- BaB<sub>2</sub>C<sub>8</sub> [C2/c, no. 15], temperature: 300: ML-r²SCAN κ<sub>L</sub> (avg., isotopically pure, 300 K, r2SCAN-BTE) 56 W m⁻¹ K⁻¹